Approximate values: calculated results with some random noise added.

The approximate PBE0 functional places the binding energy of the complex for (Sr_Zr–F_i)′ from Sr_Zr^{×} + F_i′ (energy released on pairing) for Sr on Zr's site next to interstitial F in monoclinic ZrO2 (P21/c) (remark: Sr_Zr–F_i(-1) can rearrange into a lower defect; the host may rearrange around Sr_Zr–F_i(-1); Sr_Zr–F_i can rearrange into a lower defect; the host may rearrange around Sr_Zr(0); F_i can rearrange into a lower defect) at 2.23 eV.
[approximate HSE06] The binding energy of the complex for (N_O–V_O)^{•} from N_O^{×} + V_O^{•} (energy released on pairing) for the nitrogen–vacancy complex (N_O–V_O) in rutile tin dioxide (P42/mnm) is 1.45 eV.
In approximate HSE06, the binding energy of the complex for (Hf_Al–S_N)^{•} from Hf_Al^{×} + S_N^{•} (energy released on pairing) associated with Hf on Al's site next to S on N's site in wurtzite AlN (P63mc) is about 0.60 eV.
The approximate HSE06 prediction for the binding energy of the complex for (Cl_C–O_i)^{•} from Cl_C^{•} + O_i^{×} (energy released on pairing) of the chlorine–oxygen complex (Cl_C–O_i) in 4H-silicon carbide is 3.50 eV.
In this work, the binding energy of the complex for n-type limit, E_F = E_c (energy released on pairing) for the scandium–nitrogen complex (Sc_Ga–N_i) in wurtzite gallium nitride (P63mc) at the approximate HSE06 level is about 1.3 eV.
The approximate r2SCAN binding energy of the complex for (Ge_Si–S_C)^{••} from Ge_Si^{×} + S_C^{••} (energy released on pairing) for the germanium–sulfur complex (Ge_Si–S_C) in 4H-silicon carbide is -0.27 eV.
The approximate HSE06 prediction for the binding energy of the complex for E_F = E_v + E_g/2 (energy released on pairing) of the carbon–hydrogen complex (C_O–H_i) in ferroelectric orthorhombic hafnia is about 1.68 eV.
If you need the binding energy of the complex for (C_B–S_N)^{••} from C_B^{•} + S_N^{•} (energy released on pairing) for the carbon–sulfur complex (C_B–S_N) in cubic boron nitride (remark: C_B–S_N can rearrange into a lower defect), approximate PBE0 gives -0.76 eV.
Note on the calcium–lutetium complex (Ca_Hf–Lu_Hf) in monoclinic hafnia (P21/c) (remark: the host may rearrange around Ca_Hf–Lu_Hf(0); the host may rearrange around Ca_Hf(0)): binding energy of the complex for (Ca_Hf–Lu_Hf)^{×} from Ca_Hf^{×} + Lu_Hf^{×} (energy released on pairing) with approximate PBE0 is about 0.59 eV.
With the approximate HSE06 functional, the binding energy of the complex for (N_P–H_i)^{•} from N_P^{×} + H_i^{•} (energy released on pairing) for N on P's site next to interstitial H in zinc-blende GaP (F-43m) works out to 1.3 eV.
Approximate HSE06 puts the binding energy of the complex for E_F = E_v + E_g/2 (energy released on pairing) for the carbon–oxygen complex (C_P–O_P) in zinc-blende indium phosphide at 0.30 eV.
The approximate r2SCAN prediction for the binding energy of the complex for (Al_Hf–Ti_Hf)′′ from Al_Hf′ + Ti_Hf′ (energy released on pairing) of Al on Hf's site next to Ti on Hf's site in HfZrO4 (Pc, an ordered alloy) (remark: Al_Hf–Ti_Hf can rearrange into a lower defect) is about 0.10 eV.
